ML-DFT-r2SCAN gives the interchange of one K atom and one W atom in K3 Li2 O40 Sc5 W10 (P1) (charge: 0) a formation energy of a close antisite pair of 5.0 eV. ML-r2SCAN+rVV10 gives the interchange of one In atom and one Sn atom in As4 Cu1 In2 Sn1 (I-42m) (charge: 0) a formation energy of a close antisite pair of 0.0 eV.